Estimates for ideal, clean interfaces

1. Cu (110) [Fm-3m]/TiGe2 (010) [Fddd] junction: ML-estimated r2SCAN+rVV10 work per unit area to separate the interface into two free surfaces 2.39 J/m2
2. MoB2 (10-14) [R-3m]/NaCl (100) [Fm-3m] junction: ML-estimated r2SCAN+rVV10 (remark: this method failed a lab check: work of separation) work per unit area to separate the interface into two free surfaces 0.59 J/m2
3. Mg2SiO4 (100) [Pnma]/BeO (11-20) [P63mc] junction: ML-estimated r2SCAN+rVV10 work per unit area to separate the interface into two free surfaces 0.93 J/m2
4. TiSi2 (010) [Fddd]/Nd (0001) [P63/mmc] junction: ML-estimated r2SCAN+rVV10 work per unit area to separate the interface into two free surfaces 2.6 J/m2
5. ScSe (100) [Fm-3m]/SrZrO3 (100) [Pm-3m] junction: ML-estimated r2SCAN+rVV10 (remark: this method failed a lab check: work of separation) work per unit area to separate the interface into two free surfaces 0.78 J/m2
6. ZnP2 (001) [P43212]/La2O3 (0001) [P-3m1] junction: ML-estimated r2SCAN+rVV10 work per unit area to separate the interface into two free surfaces 0.79 J/m2
7. NbN (10-11) [P-6m2]/TaO2 (100) [P42/mnm] junction: ML-estimated r2SCAN+rVV10 work per unit area to separate the interface into two free surfaces 2.58 J/m2
8. ZnGa2O4 (111) [Fd-3m]/As2Te3 (100) [C2/m] junction: ML-estimated r2SCAN+rVV10 work per unit area to separate the interface into two free surfaces 0.8 J/m2